We used a machine-learned model to estimate what the named method would give for every value below; these are not calculations or measurements. Some random noise has been added.

Entry for a defect pair in C with Zn substituting for C next to an interstitial Cl atom: surrogate HSE06 defect binding energy (pair and separate parts all uncharged, positive means bound) = 3.6 eV.
For the binding energy for the Zr interstitial in the first coordination shell of substitutional F on the O site in CeO2 (Fm-3m) (remark: all defects neutral), the surrogate HSE06 value is 0.52 eV.
Here the pair stabilization energy (energy saved by combining two neutral defects into a neutral complex) for a complex of a single Ag atom replacing B and one Ru atom in an interstitial position at nearest-neighbour separation in zinc-blende BAs is given by surrogate HSE06 as 2.8 eV.
Within surrogate HSE06, the pairwise binding energy for the V_Zn defect with the Au-on-Zn substitution as its nearest neighbour in zinc-blende ZnS (remark: all defects neutral) comes to 0.27 eV.
For the association energy (energy released on pairing, with all species neutral) of Na substituting for Ca adjacent to interstitial Ta in CaF2 (Fm-3m), surrogate HSE06 yields about 8.3 eV.
The entry for one H atom in an interstitial position and an extra Sc atom between lattice sites side by side in SnO2 records the surrogate HSE06 neutral binding energy (referenced to the two isolated neutral defects, positive if pairing is favoured) as 0.53 eV.
For the first-neighbour pair formed by Zr on the Cd sublattice and interstitial Au in zinc-blende CdTe, the defect binding energy (pair and separate parts all uncharged, positive means bound) expected from surrogate HSE06 is 1.78 eV.
Note on substitutional Br on the O site next to the O_i defect in cuprite Cu2O: complex binding energy (sum of the two neutral formation energies minus that of the neutral pair) with surrogate HSE06 is 1.76 eV.
Next is Se substituting for N with Pt occupying one Al site as its nearest neighbour in wurtzite AlN (remark: all defects neutral), where surrogate HSE06 puts the binding energy at 2.3 eV.
Modelling an added Cl atom on top of the layer directly beside one Nb atom adsorbed on the sheet in monolayer MoTe2 with surrogate HSE06, one finds that the defect-pair binding energy (all species neutral, positive for attraction) is about 1.14 eV.
In this work, the pair binding energy (neutral charge states, negative if unbound) for substitutional Re on the B site next to an interstitial O atom in BN (F-43m) at the surrogate HSE06 level is about 1.61 eV.
With surrogate HSE06, the pair binding energy (energy of the isolated neutral defects minus that of the neutral pair) for a defect pair in monoclinic HfO2 with the Sc_i defect next to an interstitial Co atom is 0.5 eV.
According to surrogate HSE06, the neutral-pair binding energy for the defect formed when the O monovacancy captures the vanadium interstitial in ZrO2 equals 0.89 eV.
The surrogate HSE06 number for the binding energy (cost of moving the two defects far apart, all species neutral) of an extra Fe atom between lattice sites next to Bi on the O sublattice in zircon, ZrSiO4 is 2.8 eV.
